Output of a DFT surrogate:

We ran ML-HSE06 + spin-orbit coupling on an In0.625Al0.0625Ga0.3125As0.8125Sb0.1875/In0.8125Ga0.1875As0.0625P0.9375 heterostructure on a (001) InP substrate (remark: this method failed a lab check) and found that its band offset VBM(In0.625Al0.0625Ga0.3125As0.8125Sb0.1875) − VBM(In0.8125Ga0.1875As0.0625P0.9375) is 0.6 eV. We ran ML-HSE06 + spin-orbit coupling on In0.5Ga0.5P/Al0.75Ga0.25As0.5Sb0.5 on In0.8125Al0.1875As(001) (remark: this method failed a lab check) and found that its band offset VBM(In0.5Ga0.5P) − VBM(Al0.75Ga0.25As0.5Sb0.5) is -0.2 eV.